# Learned estimates of DFT results for real and hypothetical materials

ML-HSE predicts that Ge on N's site in Cu(C4H4N2)(SCN) (P21) (remark: further charges may be stable) has a transition level above valence band (+1/0) of 0.16 eV.

ML-r2SCAN with HSE06 band edges gives a N self-interstitial (N<sub>i</sub>) in Si<sub>3</sub>N<sub>4</sub> (P6<sub>3</sub>/m, no. 176) (remark: further charges may be stable) a transition level above valence band (+1/0) of 1.09 eV.